crystal	theory	remark	energy of formation from the elements [eV atom⁻¹]
glassy Bi–Al–W–Se (46 at.% Bi, 30 at.% Al, 20 at.% W and 4 at.% Se)	ML-DFT (r2SCAN)	a learned potential made the glass	0.2